Estimates, from a fitted model

# ML-estimated Debye temperature θ_D [K]; ML-estimated thermal conductivity k [W/(m K)]
Ba₂Ru₂CuSb₂O₂ is 235 2.1
Ca3Si1.9Ta0.1P4 is 402 3.1
Ca3NiO4 is 572 7.4
SbRhP is 419 14
Na2MgCl4 is 295 1.9
NiSn2Se4 is 183 1.7
Ba0.89Ir3.99Rh0.01P12 is 396 9
YAs₉Ir₃ is 330 4.2
Na2CrCu3P3 is 317 2.5
S(CuGe)₂ is 302 23
AlBNTi₃ is 727 22
LaOs₄Te₁₂ is 219 1.6
N0.03P0.97 is 311 12
Sr₂CuTe₀.₁₂W₀.₈₈O₆ is 364 2.4
Ti3Al4Ge4 is 491 23
Ti₄Pd₂O is 312 2.9
V8Co (I4/mmm) is 434 26
In₂₁Ni₂₅ is 308 35
Ba₀.₄₅La₀.₅₅B₆ is 805 45
Ca₂RhSi₃ is 403 15
K5CeF8O6 is 268 1.3
AlSiS is 363 16
LiCuGe is 360 47
Cr₀.₀₂V₀.₉₈ is 393 37